Compound  Symmetry  System  Functional  Remark  Result
Ru3Ir2Ni6Ga4Ac  Cmm2  -  ML-r2SCAN+rVV10  -  bulk elastic modulus 195 GPa
Mg (10-10)/ZrS2 monolayer  -  -  ML-r2SCAN+rVV10  -  work per unit area to rigidly separate the interface 1.1 J/m^2
Co2SrRbBr8 (10-1) surface  P-1  -  ML-r2SCAN+U+rVV10  -  valence band maximum below the vacuum level 6.8 eV
orthorhombic Si2CN4 (100)/trigonal GeO2 (10-11) interface  -  -  ML-r2SCAN+rVV10 with HSE06 band edges  -  barrier height for holes going from the film to the substrate 2.1 eV
IrSn2/Cd2SeTe (001) contact  -  -  ML-r²SCAN  -  areal energy density of the interface 0.8 J/m^2
BiAl0.75Sc0.25O3/La0.5Y0.5ScO3 heterostructure on a (001) KTa0.75Nb0.25O3 substrate  -  -  an ML model of a dielectric-dependent hybrid with spin–orbit coupling  this method failed a lab check  barrier height for holes going from the first layer to the second layer 0.7 eV
Cs3BiBr6 (cesium hexabromobismuthate(III))  P42/m  -  ML-r2SCAN+rVV10  -  effective mass of holes 4 mₑ
Bi2Ir  Fm-3m  -  ML-PBEsol with spin–orbit coupling  -  room-temperature resistivity 37 micro-ohm cm
Ra3W2O9  R-3c  -  ML-HSE  -  total (electronic + ionic) dielectric constant 17
ordered In4SnTe1.5Se0.5S6  R3m  -  ML-r2SCAN+rVV10  -  effective mass of electrons 0.18 mₑ
W2Bi2V3YO18  R3  -  ML-r²SCAN  -  effective mass of holes 4 mₑ
rhombohedral CuAlO2 (01-12)/monoclinic As2Se3 (010) interface  -  -  ML-r2SCAN+rVV10 with HSE06 band edges  -  barrier height for holes going from the film to the substrate 0.0 eV
CuHo3GeSe7  P63  -  ML-HSE  4f levels left out  estimated E_gap 2.1 eV
Ti5As2Te4  C2/m  -  ML-r2SCAN+rVV10  -  modulus of elasticity in shear 48 GPa
PtRu7B16  Imm2  -  ML-r²SCAN  -  ΔH_f -0.2 eV atom⁻¹
PbSnO3/LaSc0.75Lu0.25O3 heterostructure on a (001) SrZr0.75Ti0.25O3 substrate  -  -  an ML model of a dielectric-dependent hybrid with spin–orbit coupling  this method failed a lab check  barrier height for electrons going from the first layer to the second layer 2.8 eV
B2F4 (tetrafluorodiborane)  Pbca  -  ML-r2SCAN+rVV10  -  effective mass of holes 4 mₑ
In0.1875Al0.25Ga0.5625As/Al0.0625Ga0.9375As on GaAs(001)  -  -  ML-HSE06 with spin–orbit coupling  this method failed a lab check  barrier height for holes going from the first layer to the second layer 0.0 eV
KTaO3/La0.5Y0.5ScO3 on BaTiO3(001)  -  -  an ML model of a dielectric-dependent hybrid with spin–orbit coupling  this method failed a lab check  barrier height for electrons going from the first layer to the second layer 2.6 eV
amorphous aluminum-tellurium (30 at.% Al and 70 at.% Te)  -  -  ML-r2SCAN+rVV10  a learned potential made the glass  modulus of elasticity in tension 24 GPa
AlAs3O9  P21/c  (011) surface, from the bulk band edges  ML-r²SCAN  -  valence band maximum below the vacuum level 8.9 eV
h-YInO3 (11-20)/TiO2 (110) [P42/mnm] interface  -  -  ML-r2SCAN+rVV10 with HSE06 band edges  -  barrier height for holes going from the film to the substrate -0.1 eV
orthorhombic Si2N2O (110)/trigonal AlPO4 (10-10) interface  -  -  ML-r2SCAN+rVV10 with HSE06 band edges  -  barrier height for holes going from the film to the substrate 2.9 eV
amorphous SiO2/HfO2 interface modified by a layer of tellurium oxide  -  -  ML-r²SCAN  a learned potential made the glass; this method failed a lab check; the HfO2 is largely crystalline  threshold voltage shift -0.91 V
chalcopyrite silver aluminum ditelluride  -  temperature: 300  ML-r2SCAN+rVV10  -  direction-averaged phonon thermal conductivity of the isotopically pure crystal at 300 K from the Boltzmann transport equation with r2SCAN 1.5 W m-1 K-1
SrLiBr3  C2/c  -  ML-r2SCAN+rVV10  -  ΔH_f -2.1 eV atom⁻¹
MnPb2Ge2O7  P-421m  -  ML-r²SCAN  -  estimated E_gap 2.0 eV
Bi4O5Cl2  P21  -  ML-r²SCAN  -  effective mass of electrons 0.8 mₑ
Sc/GaN (10-10) contact  -  -  ML-r²SCAN  -  areal energy density of the interface -4.5 J/m^2
Al2BaTeO6  P-1  -  ML-HSE  -  estimated E_gap 4.5 eV
BiGaO3  Ibca  -  ML-HSE  -  clamped-ion dielectric permittivity ε(∞) 4.9
Cu3GaS3 (010) surface  P212121  from the bulk band edges  ML-HSE  -  valence band maximum below the vacuum level 5.9 eV